Surrogate-model predictions

| Crystal | Theory | Remark | Ideal work of separation [J/m^2] |
|---|---|---|---|
| I4/m Nb$_{4}$N$_{5}$(100)/P6$_{3}$/mmc scandium monotelluride (10$\bar{1}$0) | surrogate r2SCAN+rVV10 | - | 1.14 |
| indium(101)/zinc metatitanate (10$\bar{1}$4) (ilmenite type) interface | surrogate r2SCAN+rVV10 | this method failed a lab check: a work of adhesion's change between two substrates | 0.59 |
| molybdenum(110)/N-terminated tantalum nitride (11$\bar{2}$1) (ε-TaN structure) interface | surrogate r2SCAN+rVV10 | this method has passed no lab check, and failed one on pairs that react | 3.77 |
| I$\bar{4}$ trinickel phosphide (110)/C2/m CuAl(11$\bar{2}$) | surrogate r2SCAN+rVV10 | - | 2.74 |
| Fm-3m NdTe(100) on Fm-3m LaMg3(111) | surrogate r2SCAN+rVV10 | - | 1.13 |
| Fm$\bar{3}$m SnF$_{3}$(100)/P4$_{2}$/mnm magnesium hydride (110) | surrogate r2SCAN+rVV10 | - | 0.84 |
| Pbam red lead (110)/P6$_{3}$mc cadmium bromide (0001) [4H polytype] | surrogate r2SCAN+rVV10 | - | 0.22 |
| Pnma PdSi(101) on R-3m LaCuO2(11-20) | surrogate r2SCAN+rVV10 | this method failed a lab check: work of separation | 0.98 |